Properties predicted by machine learning for possibly hypothetical materials (not first-principles results):

ML-DFT-HSE06 gives Ge3Si3CN7 (space group P31c) a net moment of 0.00 μB/atom. ML-DFT-r2SCAN predicts that Na2TaRh2S6 (space group Fm-3m, No. 225) has a rms Fermi velocity of 1.9 ×10⁵ m/s.